Neural-network predictions for real and hypothetical materials (not simulated directly)

Compound & Space group & System & Theory & Remark & Result \\
\hline
Cu5Na4Cl & P1 & - & ML-r2SCAN+U+rVV10 & - & bulk modulus 35.1 GPa \\
Pt(111) on WB(112) (α-MoB structure) & - & - & ML-r2SCAN+rVV10 & this method failed a lab check & work of separation 4.37 J m-2 \\
Nb$_{3}$RhSe$_{8}$ (2L) & - & - & ML-r2SCAN+rVV10 & this method failed a lab check & work of separation 0.356 J m-2 \\
a-La-Hf-Si-O-N (cation ratio La:Hf:Si = 57:31:12, N/(N+O) = 0.42) & - & - & ML-r2SCAN with HSE06's shift & a learned potential made the glass; this method failed a lab check & estimated Tauc optical gap 3.32 eV \\
C$_{24}$H$_{26}$N$_{4}$S$_{2}$ & P$\bar{1}$ & - & ML-r2SCAN+rVV10 & - & electron effective mass 4.8 m_e \\
LaYAu3 & Cmcm & (010) surface & ML-RPBE & - & RPBE-calculated hydrogen adsorption energy ΔE_H* -0.15 eV \\
Sr$_{6}$Ca$_{2}$Ta$_{3}$PbO$_{18}$ & R3m & - & ML-DFT-r2SCAN & - & heat of formation -3.01 eV atom⁻¹ \\
Mo$_{2}$N/ZnTe(001) metal-semiconductor junction & - & - & ML-r2SCAN with HSE06 band edges & this method failed a lab check & barrier height Φ$_{Bn}$ 1.40 eV \\
Al$_{2}$Ni$_{2}$S$_{5}$ & R$\bar{3}$m & - & ML-r2SCAN+rVV10 & - & G 29.2 GPa \\
Mg2VN3 & C2/c & (110) surface, from the bulk band edges & ML-DFT-r2SCAN & - & VBM depth below vacuum 3.59 eV \\
PtGeSe(010) [Pca2$_{1}$] covered by NbRh$_{3}$(110) [Pm$\bar{3}$m] & - & - & ML-r2SCAN+rVV10 with HSE06 band edges & this method failed a lab check & barrier height Φ$_{Bn}$ 0.25 eV \\
Ba$_{5}$Bi$_{2}$Se$_{10}$(100) slab & Cc & from the bulk band edges & ML-DFT-r2SCAN & - & VBM depth below vacuum 4.62 eV \\
monolayer WSi2N4 on Td-MoTe2 & - & - & ML-r2SCAN+rVV10 with HSE06 band edges & this method failed a lab check & barrier height Φ$_{Bn}$ 1.68 eV \\
MgMnSnS$_{4}$ & I$\bar{4}$m2 & - & ML-r2SCAN+rVV10 & - & bulk modulus 54 GPa \\
Rb$_{2}$Y$_{2}$HfSe$_{6}$ & C2/m & - & ML-DFT-HSE06 & - & estimated energy gap 2.45 eV \\
NaCl(110) [Fm$\bar{3}$m] on La$_{2}$Pd$_{2}$O$_{5}$(100) [P4$_{2}$/m] & - & - & ML-r2SCAN+rVV10 & this method failed a lab check & work of separation 0.82 J m-2 \\